crystalline Ti3TaC4 on a-Al2O3 by ML-r²SCAN (remark: a learned potential made the glass) => work of adhesion W_ad for rigid separation 1.1 J/m2
Ti3Pt on a-SiO2 by ML-r²SCAN (remark: a learned potential made the glass) => work of adhesion W_ad for rigid separation 2.8 J/m2
IrAu on amorphous SiO2 by ML-r²SCAN (remark: a learned potential made the glass) => work of adhesion W_ad for rigid separation 0.1 J/m2
Lu3Au on amorphous HfO2 by ML-r²SCAN (remark: a learned potential made the glass) => work of adhesion W_ad for rigid separation 3.9 J/m2
crystalline TiAgN2 on amorphous ZrO2 with 2 O/nm² between them by ML-r²SCAN (remark: a learned potential made the glass) => work of adhesion W_ad for rigid separation 3.2 J/m2
IrPt on a-Al2O3 by ML-r²SCAN (remark: a learned potential made the glass) => work of adhesion W_ad for rigid separation 1.2 J/m2
Pt3Cr on amorphous Al2O3 by ML-r²SCAN (remark: a learned potential made the glass) => work of adhesion W_ad for rigid separation 1.6 J/m2
crystalline NbCa on a-ZrO2, with 2 interfacial O atoms per nm² by ML-r²SCAN (remark: a learned potential made the glass) => work of adhesion W_ad for rigid separation 3.9 J/m2
CoBa on amorphous Al2O3 by ML-r²SCAN (remark: a learned potential made the glass) => work of adhesion W_ad for rigid separation 1.9 J/m2
crystalline Ta3WN4 on a-Al2O3, with 2 interfacial O atoms per nm² by ML-r²SCAN (remark: a learned potential made the glass) => work of adhesion W_ad for rigid separation 1.6 J/m2
crystalline Ru3W on a-HfO2, with 4.5 interfacial O atoms per nm² by ML-r²SCAN (remark: a learned potential made the glass) => work of adhesion W_ad for rigid separation 2.3 J/m2
Cu3Pb on a-HfO2 by ML-r²SCAN (remark: a learned potential made the glass) => work of adhesion W_ad for rigid separation 0.4 J/m2